Surrogate-model predictions

Compound  Method  Remark  Work of separation W_sep [J m⁻²]
orthorhombic Cs₂P₃(001) covered by orthorhombic Ti₉Se₂(010)  surrogate r2SCAN+rVV10  this method failed a lab check: work of separation  0.36
hexagonal Ru(10-11) covered by tetragonal Ta₂Ni(101)  surrogate r2SCAN+rVV10  -  6.01
C2/m Nb2Se(001) on P63/mmc Ti2GaN(10-11)  surrogate r2SCAN+rVV10  -  1.64
cubic MgAg(111) covered by orthorhombic Cu₃Ge(001)  surrogate r2SCAN+rVV10  -  2.16
orthorhombic CaSO₄(001) covered by α-ThSiO₄(100)  surrogate r2SCAN+rVV10  -  0.67
orthorhombic MgSiN₂(010) covered by tetragonal Nb₅Si₃(100)  surrogate r2SCAN+rVV10  this method failed a lab check: work of separation  2.51
fcc Co(100) covered by bcc Li(100)  surrogate r2SCAN+rVV10  -  2.38
rock-salt NaI(100) covered by cubic PdCu₃(111)  surrogate r2SCAN+rVV10  this method failed a lab check: work of separation  0.65
α-CdP₂(110) covered by MAX-phase V₂GaC(0001)  surrogate r2SCAN+rVV10  this method failed a lab check: work of separation  3.49
antifluorite Ir₂P(111) covered by hexagonal AuSn(0001)  surrogate r2SCAN+rVV10  -  2.38
tetragonal ZrS(001) covered by tetragonal MnGa(001)  surrogate r2SCAN+rVV10  -  1.76
cubic NbO(100) covered by C15 PrMg₂(100)  surrogate r2SCAN+rVV10  -  2.7
hexagonal Tc(0001) covered by monoclinic ZrTe₃(001)  surrogate r2SCAN+rVV10  -  1.84
Au(111) deposited on orthorhombic perovskite-type LaScO₃(010)  surrogate r2SCAN+rVV10  this method failed a lab check: a work of adhesion's change between two substrates  1.14
ZrSi2-type HfGe₂(010) covered by fcc Al(111)  surrogate r2SCAN+rVV10  -  2.17
cubic Si(100) covered by orthorhombic P₂O₅(100)  surrogate r2SCAN+rVV10  -  0.41
C2/m Ni3Sn4(001) on Pm-3m NbRh3(100)  surrogate r2SCAN+rVV10  -  3.7
P6/mmm NbAu2(10-11) on Pm-3m AuZn(100)  surrogate r2SCAN+rVV10  -  2.72
orthorhombic Bi₂TeO₆(010) covered by orthorhombic La₃TaO₇(100)  surrogate r2SCAN+rVV10  -  1.15
Pnnm OsSb2(010) on Pmn21 Te2SO7(010)  surrogate r2SCAN+rVV10  -  0.29
half-Heusler NdPdBi(110) covered by cubic YZn(110)  surrogate r2SCAN+rVV10  this method failed a lab check: work of separation  2.1
orthorhombic RuSb₂(010) covered by tetragonal K₂UO₄(001)  surrogate r2SCAN+rVV10  -  0.33
hexagonal Tb(10-10) covered by L12 VIr₃(111)  surrogate r2SCAN+rVV10  -  4.14
hexagonal Ta₃AlC₂(0001) covered by cubic ScPt₃(111)  surrogate r2SCAN+rVV10  -  4.94